Learned estimates of DFT results (not simulated directly):

Sc$_8$Co$_2$Ni$_2$Au (P6$_3$/mmc, hexagonal) was studied in ML-r²SCAN, where its mean interband ε″ (800–2500 nm) equals 39.3.

Sr$_3$ZnGaSn$_2$ (Imm2, orthorhombic) was studied in ML-r²SCAN, where its mean interband ε″ (800–2500 nm) equals 10.4.

Sc$_2$CuPo (P4/mmm, tetragonal) was studied in ML-r²SCAN, where its mean interband ε″ (800–2500 nm) equals 20.5.

ScMgIr$_4$ (F$\bar{4}$3m, cubic) was studied in ML-r²SCAN, where its mean interband ε″ (800–2500 nm) equals 57.4.

VTe$_5$Si$_2$ (P$\bar{4}$m2, tetragonal) was studied in ML-r²SCAN, where its mean interband ε″ (800–2500 nm) equals 6.0.

Within ML-r²SCAN, Sn$_{20}$Sb$_4$Pb$_6$N$_5$ (Cmmm, orthorhombic) is found to have a mean interband ε″ (800–2500 nm) of 53.3.

Within ML-r²SCAN, SiNi$_{11}$GeSb$_2$ (C2/m, monoclinic) is found to have a mean interband ε″ (800–2500 nm) of 44.0.

Sr$_3$Ag$_3$Zn$_2$ (Cmcm, orthorhombic) was studied in ML-r²SCAN, where its mean interband ε″ (800–2500 nm) equals 41.2.